crystal  theory  remark  Young's modulus [GPa]
amorphous Co-B-Zr (14 at.% B and 13 at.% Zr, balance Co)  ML-r²SCAN  a learned potential made the glass; the modulus is about 15% above a fully relaxed glass's  152